Provenance: each value below was estimated by a machine-learned model emulating the named method, and none was calculated or measured. Some random noise has been added.

The surrogate HSE06 prediction for the pairing energy (isolated neutral defects minus neutral pair, positive if bound) of the nearest-neighbour pair of Hf on the Si sublattice and the O-on-Si substitution in Si (Fd-3m) is about 2.65 eV.
The surrogate HSE06 data give the interstitial detachment energy (cost of moving the added interstitial far from the cluster, all species neutral) for B at an interstitial site attached to a single S4V defect in germanium as 3.9 eV.
System: a single Ag interstitial attached to the dopant-decorated vacancy Mg2V in Si; functional: surrogate HSE06; neutral-interstitial binding energy: about 2.68 eV.
For the S interstitial held at a monovacancy with four C substituted in its first shell in Ge (Fd-3m) (remark: all defects neutral), the surrogate HSE06 interstitial-to-cluster binding energy is about 2.8 eV.
For the neutral-pair binding energy (positive when the pair is more stable than its separate neutral parts) for SiGe containing B on the Si sublattice and the Ga-on-Ge substitution as nearest neighbours, the surrogate HSE06 value is 0.1 eV.
The binding energy (separated minus paired, all defects neutral) that surrogate HSE06 assigns to Y on a host lattice site adjacent to interstitial Al in Si (Fd-3m) is 2.58 eV.
For the total complex binding energy (summed formation energies of the neutral constituents minus that of the neutral cluster) for a monovacancy with three As and one Sb substituted in its first shell in Si (Fd-3m), the surrogate HSE06 value is about 7.1 eV.
Checked the surrogate HSE06 neutral-interstitial binding energy for a vacancy with two Be on neighbouring lattice sites in silicon after capturing the Li_i defect and got 1.8 eV.
Surrogate HSE06 total binding energy for a dopant-vacancy complex of composition Zn2Bi2V in germanium (remark: all defects neutral): 5.3 eV.
Within the surrogate HSE06 approximation, the vacancy-dopant cluster binding energy (amount by which the neutral cluster lies below all its isolated neutral parts) for a vacant site bordered by one N and two S in substitutional positions in germanium takes the value 6.5 eV.
This section concerns the nearest-neighbour pair of a single O atom replacing Ge and a vacancy left by a missing Si atom in SiGe, whose binding energy (cost of moving the two defects far apart, all species neutral) in surrogate HSE06 is 1.8 eV.
For Ru substituting for Ge and the Cd_Ge substitutional defect on neighbouring sites in SiGe (F-43m), we find the surrogate HSE06 pair binding energy (energy of the isolated neutral defects minus that of the neutral pair) to be about 0.4 eV.
Density functional theory with surrogate HSE06 puts the defect-pair binding energy for a defect pair in SiGe (F-43m) with interstitial Mn next to Ga substituting for Si (remark: all defects neutral) at 1.44 eV.
Q: What is the surrogate HSE06 pair binding energy (energy of the isolated neutral defects minus that of the neutral pair) for the nearest-neighbour configuration of the Br_Si substitutional defect and a single O interstitial in SiGe, ordered as zinc blende (the real alloy is random)? A: 1.0 eV.
We report the surrogate HSE06 binding energy (cost of moving the two defects far apart, all species neutral) for W occupying one Si site in the first coordination shell of interstitial S in SiGe (F-43m) as 1.80 eV.
For a system consisting of a defect pair in SiGe with Bi at a site normally held by Ge next to Sc on the Ge sublattice (remark: all defects neutral), the surrogate HSE06 defect-pair binding energy is 1.09 eV.
The surrogate HSE06 number for the interstitial binding energy (relative to the existing neutral cluster and a distant neutral interstitial, positive if bound) of interstitial Ru held at a vacancy whose nearest neighbours include three As in Si (Fd-3m) is 2.5 eV.
Going by surrogate HSE06, the defect-pair binding energy (all species neutral, positive for attraction) for SiGe, ordered as zinc blende (the real alloy is random) containing O at an interstitial site and a single F atom replacing Ge as nearest neighbours should be 2.7 eV.
